Estimates for ideal, clean interfaces

Task: estimate the ML-estimated r2SCAN+rVV10 result for a Sr₂GeSe₄(010)/ZrS₃(001) junction.
Answer: work of separation W_sep 0.32 J/m²